Estimated by a model fitted to DFT

1. Pd3S (110) (Cmcm)/Au (110) (Fm-3m) interface: ML-estimated r2SCAN+rVV10 interface separation energy 2.44 J/m^2
2. Fm-3m LaSb(100) on Fm-3m Rb2TeCl6(100): ML-estimated r2SCAN+rVV10 (remark: this method failed a lab check: work of separation) interface separation energy 0.25 J/m^2
3. CoPt (100) (P4/mmm)/NaF (100) (Fm-3m) interface: ML-estimated r2SCAN+rVV10 (remark: this method failed a lab check: work of separation) interface separation energy 0.58 J/m^2
4. Bi2SiO5 (110) (Cmc21)/AlP (110) (F-43m) interface: ML-estimated r2SCAN+rVV10 interface separation energy 1.93 J/m^2
5. Nb3Pt (110) (Pm-3n)/Nb5Ge3 (110) (I4/mcm) interface: ML-estimated r2SCAN+rVV10 interface separation energy 4.75 J/m^2
6. Ru7B3 (10-10) (P63mc)/Y2C (0001) (R-3m) interface: ML-estimated r2SCAN+rVV10 interface separation energy 3.58 J/m^2
7. P63/mmc CuAlO2(10-10) on P4/nmm SrHCl(001): ML-estimated r2SCAN+rVV10 interface separation energy 0.29 J/m^2
8. ZrSe3 (001) (P21/m)/CaHCl (001) (P4/nmm) interface: ML-estimated r2SCAN+rVV10 interface separation energy 0.24 J/m^2
9. Ti2N (110) (P42/mnm)/Pt (100) (Fm-3m) interface: ML-estimated r2SCAN+rVV10 interface separation energy 6.12 J/m^2
10. Ta2N (0001) (P-31m)/Be (0001) (P63/mmc) interface: ML-estimated r2SCAN+rVV10 interface separation energy 4.72 J/m^2
11. Hf2Ge (112) (I4/mcm)/Ba3P2O8 (0001) (R-3m) interface: ML-estimated r2SCAN+rVV10 (remark: this method failed a lab check: work of separation) interface separation energy 1.07 J/m^2
12. Si2N2O (100) (Cmc21)/GeO2 (10-10) (P3121) interface: ML-estimated r2SCAN+rVV10 interface separation energy 4.51 J/m^2
13. R-3m RbTbSe2(0001) on R-3m Ge4As2Te7(0001): ML-estimated r2SCAN+rVV10 interface separation energy 0.28 J/m^2
14. Pd (100) (Fm-3m)/NbGe2 (10-11) (P6222) interface: ML-estimated r2SCAN+rVV10 interface separation energy 3.87 J/m^2
15. Pm-3m MgPd(110) on I4/mcm CsN3(112): ML-estimated r2SCAN+rVV10 (remark: this method failed a lab check: work of separation) interface separation energy 0.71 J/m^2
16. CoPt (101) (P4/mmm)/TaIr3 (111) (Pm-3m) interface: ML-estimated r2SCAN+rVV10 interface separation energy 4.97 J/m^2